Neural-network predictions for materials that may not exist (not simulated directly)

[ML-DFT-r2SCAN] Be₃Hf electrode on a-HfSiO₄ (remark: a learned potential made the glass): unrelaxed work of separation = 2.55 J/m²